Estimates, from a fitted model

# ML-estimated mean atomic volume [Å³]; ML-estimated ΔH_f [eV/atom]; ML-estimated incompressibility [gigapascals]
FeH₂C₂O₄ = 12.69, -1.0, 25.6
MnTl₂Ge₂Se₆ [I4/mcm, no. 140] = 27.5, -0.46, 25.1
Cd₄Eu = 25.5, -0.28, 43.2
Cu₂SrH₁₆Cl₆O₈ = 11.82, -1.1, 24.3
HgCuSeI [Pna2₁, no. 33] = 27.9, -0.30, 33.7
Be₅Ti = 9.53, -0.21, 122
Mg₁.₄Ba₀.₆CuV₂O₈ = 12.37, -2.5, 83
GaDy₂CoO₆ [Pnma, no. 62] = 10.98, -2.9, 200
BaCa2Ge3N6 = 14.21, -0.8, 121
Pb₂GeSe₄ = 28.0, -0.43, 28.6
Ge₄S₅ = 22.8, -0.36, 22.0
VMnCsO₄ = 17.60, -2.4, 41.7
Nb₂I₈C₆Br₈O₅ = 29.0, -0.60, 9.8
FePH₆O₅F = 9.30, -1.4, 39.6
Pb₇Sm₅Li₂ = 27.0, -0.65, 56
Bi₂Ni₀.₃₆Mn₀.₆₄O₅ = 13.27, -1.4, 91
Mn4SiTeBr2S7 = 23.0, -0.78, 35.2
RbC3O3S7 [Pca21] = 20.9, -0.50, 10.6
Ba5Li1.7Cu0.3W3O15 = 13.58, -2.8, 103
Ni₅Sr₂C₈F₂O₂₂ = 10.35, -1.8, 102
CsNa₂Se₃H₃ = 24.4, -0.75, 13.5
RbSb₃O₅ = 19.16, -1.6, 27.2
PrGe₆B₂N₁₁ = 12.33, -0.54, 148
Tb₃RbSe₅ = 29.5, -2.0, 41.2
LiCu₄Er = 14.89, -0.20, 88
Sr₀.₉Gd₀.₁O₂ = 15.02, -2.3, 77
SbI4C3N2F6 = 23.7, -0.79, 9.1
K2TiW3O12 = 14.17, -2.5, 73
Sm3SnC = 24.9, -0.70, 77
FeH6O3F3 = 9.02, -1.5, 30.5
H8SeC2N4Cl2O2 = 11.48, -0.32, 13.2
Ag₂CrRb₂Se₄S = 27.3, -0.69, 22.0